Task: estimate the ML-r2SCAN result for the Ta3Hf/a-HfSiO4 interface, interfacial oxygen 7 nm⁻² (remark: a learned potential made the glass).
Answer: unrelaxed work of separation 1.74 J/m²

Task: estimate the ML-r²SCAN+U result for Ni2InSbO6 (space group R3).
Answer: shear modulus 84 GPa